compound	space group	case	theory	remark	result
P-3m1 BaMg2Bi2(0001) on I4/mcm KInTe2(110)	-	-	ML-r2SCAN+rVV10 with HSE06 band edges	-	valence band offset E_v(film) − E_v(substrate) 1.43 eV
Na2ICl	I-42d	-	ML-DFT-r2SCAN	-	electronic contribution to the dielectric constant from r2SCAN 2.51
MgV2(NO4)2F2	P-1	-	ML-r2SCAN+U	-	estimated band gap 2.02 eV
Hg₂Ge₂AsP₃	C2, monoclinic	P monovacancy	ML-r2SCAN with HSE06 band edges	further charges may be stable	acceptor ionization energy (0/1-) 0.25 eV